Approximate values: calculated results with some random noise added.

Going by approximate r2SCAN+rVV10, the W_sep for Fm-3m Rh(111) on P6/mmm TiB2(0001) should be about 6.56 J/m^2.
Using approximate r2SCAN+rVV10, we find that the W_sep for a P3̄m1 Mg₃Nb₆O₁₁(112̄0)/P2₁/m HfSe₃(001) stack is about 1.3 J/m^2.
Here the W_sep for P42/nmc ZrO2(001) on Pbcn CaNb2O6(010) is given by approximate r2SCAN+rVV10 as 2.06 J/m^2.
The predicted W_sep for C2/m Ni3Sn4(001) on I-42d CuInSe2(110) (remark: this method failed a lab check: work of separation), using approximate r2SCAN+rVV10, is 1.41 J/m^2.
